CaP2S6 in C2/c by ML-r²SCAN -> elastic constant C11 42 GPa
Co8Fe6SnZn in Pm-3m by ML-r²SCAN -> elastic constant C11 293 GPa
NiO8TiV2 in R-3 by ML-r2SCAN+U -> elastic constant C11 181 GPa
Al2Lu3 in P4/mbm by ML-r²SCAN -> elastic constant C11 118 GPa
Ca2GaPt2Zn3 in P-4m2 by ML-r²SCAN -> elastic constant C11 106 GPa
GeInNSr2 in P4/mmm by ML-r²SCAN -> elastic constant C11 95 GPa
BaMg2SnZn in Cmm2 by ML-r²SCAN -> elastic constant C11 74 GPa
LaCs3Co8 in R3m by ML-r²SCAN -> elastic constant C11 63 GPa
GaMg4Zn5 in P4/mmm by ML-r²SCAN -> elastic constant C11 73 GPa
Sr4GeP4 in P42/nmc by ML-r2SCAN+rVV10 -> elastic constant C11 92 GPa
Bi13Ga2 in P-1 by ML-r²SCAN -> elastic constant C11 53 GPa
AgBrCaO3 in P21/m by ML-r²SCAN -> elastic constant C11 69 GPa
LiSmTe2 in R-3m by ML-r2SCAN+rVV10 -> elastic constant C11 71 GPa
MgO6Ru2 in P-31m by ML-r²SCAN -> elastic constant C11 301 GPa
In4NSn2 in I4/mmm by ML-r²SCAN -> elastic constant C11 87 GPa
Nd11Y5O24 in C2 by ML-r2SCAN and HSE06 -> elastic constant C11 210 GPa
HfZr6In5 in P2/m by ML-r²SCAN -> elastic constant C11 155 GPa
Co4P3V2 in Cmc21 by ML-r²SCAN -> elastic constant C11 381 GPa
B2Be2Te3 in I4/m by ML-r2SCAN+rVV10 -> elastic constant C11 77 GPa
Si4AuAl in C2/m by ML-r²SCAN -> elastic constant C11 160 GPa
AgBe2GaTe4 in I-42m by ML-r2SCAN+rVV10 -> elastic constant C11 80 GPa
BaTa2P4 in Fddd by ML-r²SCAN -> elastic constant C11 114 GPa
Li3Se8Y3Zr in R-3m by ML-r2SCAN+rVV10 -> elastic constant C11 101 GPa
B6Be2Co3 in P3m1 by ML-r²SCAN -> elastic constant C11 478 GPa